Estimates, from a fitted model

# ML-estimated band gap energy [eV]; ML-estimated thermal conductivity k [W/(m K)]; ML-estimated ε_0
InCoO3 (indium cobalt oxide) is 1.5 8.6 15.6
Hf9TiO20 is 4.1 3.81 22.3
BaFeAs2N0.35O6.65 is 2.6 1.78 10.1
EuZn0.08Cu0.92Mo2O8 is 2.2 2.34 10.8
AgHgITe is 2.0 0.333 13.0
Mn0.67Co0.33Sb2O4 is 2.4 1.92 11.0
Tl2Bi2Mo2WS10 is 1.2 0.85 34.1
BaAl1.8Ga0.2S4 (barium aluminum gallium sulfide) is 4.6 1.63 8.6
Cs2C0.9Si0.1O3 is 4.9 0.77 7.2
Na3Se3Si is 3.0 1.09 8.6
Be0.66Cd0.34Se is 3.4 3.33 8.9
C0.9Zn0.1N is 5.1 9.2 4.02
Ga3IIn2Se7 is 2.2 0.85 10.0
AgGa0.98Al0.02Se2 (silver gallium aluminum selenide) is 1.8 0.89 9.7
Cs6Mn2O5 (cesium manganese oxide) is 2.3 0.85 11.2
Al0.84B0.16N is 5.8 10.1 9.6